Estimates, from a fitted model

# ML-estimated band gap [electron volts]; ML-estimated bulk modulus B [gigapascals]; ML-estimated total thermal conductivity [W/(m K)]; ML-estimated highest phonon frequency [cm⁻¹]; ML-estimated average volume per atom [Å³]
Rb3Y2Zn18P15, 1.2, 63, 2.0, 340, 20.0
NdLu<sub>3</sub>(BO<sub>3</sub>)<sub>4</sub>, 6.5, 160, 3.3, 1328, 11.43
AgPb<sub>2</sub>Cl<sub>5</sub>, 3.5, 29, 0.38, 214, 25.4
NbFeS4, 0.73, 53, 5.1, 434, 18.50
P2IrSeO7, 2.8, 55, 5.6, 1130, 13.26
ZrTe<sub>3</sub>Cu<sub>2</sub>, 0.40, 44, 1.4, 212, 24.6
In<sub>8</sub>S<sub>1.21</sub>Te<sub>13.79</sub>, 1.0, 24, 0.57, 259, 33.5
AgCo4(BO3)3, 2.9, 130, 2.8, 1315, 10.14
MnAg<sub>0.2</sub>K<sub>0.8</sub>O<sub>4</sub> (P2<sub>1</sub>/c), 1.3, 22, 1.6, 938, 16.09
Ce<sub>0.9</sub>La<sub>0.1</sub>O<sub>1.9</sub>, 3.2, 190, 7.9, 517, 13.65
Ba0.6Ca0.4SnN2, 1.9, 100, 4.1, 681, 16.34
Ag<sub>2</sub>TeWO<sub>6</sub>, 3.1, 50, 0.70, 903, 14.34
RbZn<sub>1.97</sub>Ni<sub>0.03</sub>BCl<sub>2</sub>O<sub>3</sub>, 6.1, 27, 2.2, 1240, 21.4
Rb2PdP2 (P-3m1), 1.4, 22, 1.2, 509, 28.8
Pr(AgSe)<sub>3</sub>, 1.2, 53, 0.45, 191, 23.7
CuHgAsS<sub>2.76</sub>Se<sub>0.24</sub>, 1.5, 46, 0.57, 381, 21.2
RbAg0.05Si3.95SO3F9, 6.1, 19, 1.3, 1199, 16.85
GeEr0.02Sb3.98Te7, 0.37, 36, 0.75, 167, 31.0
ZnW<sub>0.64</sub>Mo<sub>0.36</sub>O<sub>4</sub>, 3.3, 130, 2.2, 930, 11.85
YBrO, 5.8, 43, 3.9, 528, 20.2
Ag3Te2Pd0.3Pt0.7, 0.28, 67, 0.32, 187, 21.9
P1.6As0.4Te2Se, 1.2, 27, 1.0, 436, 27.3
CsSn0.05Ge0.95Br3, 2.4, 14, 0.45, 197, 36.1
SrSbO2I, 3.2, 39, 1.2, 601, 22.4